CaSn(CO3)2 in P63/mmc, (10-10) slab by ML-DFT-r2SCAN -> surface energy 0.34 J/m²
CaLuCuSe2S in Cmcm by ML-DFT-r2SCAN -> mean lattice thermal conductivity with one isotope of each element at 300 K by the Boltzmann equation in r2SCAN 2.07 W/(m K)